At the ML-r²SCAN level, CoPdAs₄ (cobalt palladium arsenide) (space group P2/m) shows a reflectance (450 nm) of 55.7 %.